{"formula": "Hf19C12Te5", "sg": "P3m1, no. 156", "xc": "ML-r2SCAN meta-GGA", "absorption cross section per unit volume of a small sphere in water from 400 to 700 nm [μm²/μm³]": 16.8}
{"formula": "Cr6CoB2Ir18", "sg": "Fm-3m", "xc": "ML-r2SCAN meta-GGA", "single-crystal elastic constant C44 [GPa]": 195.7}
{"formula": "Fe15Ga12In4Zn16La5", "sg": "I4/m, no. 87", "xc": "ML-r2SCAN meta-GGA", "minimum unscreened ħω_p over polarizations [eV]": 1.83}
{"formula": "V3Y2NdSr7O19", "sg": "C2221, no. 20", "xc": "ML-r2SCAN meta-GGA", "maximum longitudinal piezoelectric strain constant [pC/N]": 2.4}
{"formula": "BiPdZr4", "sg": "P4/mmm, no. 123", "xc": "ML-r2SCAN meta-GGA", "remark": "probably metallic, and in good metals electrons carry most of the heat", "amorphous limit of the lattice thermal conductivity [W/m-K]": 0.583}
{"formula": "SbTe3", "sg": "Cmcm, no. 63", "xc": "ML-r2SCAN+rVV10", "minimum unscreened ħω_p over polarizations [eV]": 6.74}
{"formula": "RhIr5SnZr3Ca3", "sg": "Cm, no. 8", "xc": "ML-r2SCAN meta-GGA", "interband contribution to ε_2 at 1 eV": 33.1}
{"formula": "AuNb3Ta4", "sg": "Pmmm, no. 47", "xc": "ML-r2SCAN meta-GGA", "predicted E_g (with SOC) [eV]": 0.00}
{"formula": "La2Ir4AgSi3", "sg": "P-4m2", "xc": "ML-r2SCAN meta-GGA", "D(E_F) [per eV per atom]": 0.453}
{"formula": "Rh2GaBiCaO7", "sg": "Cmm2, no. 35", "xc": "ML-r2SCAN shifted to the HSE06 gap", "Δn(589 nm)": 0.150}
{"formula": "ScY2Te2S2", "sg": "I4/mmm, no. 139", "xc": "ML-r2SCAN+rVV10", "550 nm reflectance [%]": 29.0}
{"formula": "Au5Pd2In2Sr7", "sg": "P63/mmc, no. 194", "xc": "ML-r2SCAN meta-GGA", "interband contribution to ε_2 at 1.5 eV": 18.5}